Surrogate-model predictions

monoclinic HfO2, nearest-neighbour configuration of a single O interstitial and Cu at an interstitial site by ML-estimated HSE06 (remark: shallow levels aren't counted) => 0/-1 transition level relative to the CBM (downward) 2.73 eV
rhombohedral LaAlO3, single Ge atom replacing Al next to a single C interstitial by estimated HSE06 (remark: shallow levels aren't counted) => distance of the +5/+2 level below the conduction band 3.22 eV